Crystal & Method & Remark & Result \\
\hline
amorphous 77.3HfO₂-22.7Ta₂O₅ (mol%) & ML-r2SCAN+rVV10 & a learned potential made the glass & modulus of elasticity in tension 129 GPa \\
LiNbO3-type SnMgO₃ & ML-r2SCAN+U and HSE06 & - & high-frequency relative permittivity 3.61 \\